Neural-network predictions for possibly hypothetical materials (not simulated directly):

Ag₇Y₂Ba₄O₁₅ (#65) | ML-r2SCAN meta-GGA | elastic constant (C13): 68 GPa
C₁₆H₁₀CdN₆In₂ (#2) | ML-r2SCAN+rVV10 | estimated least direct gap: 2.15 eV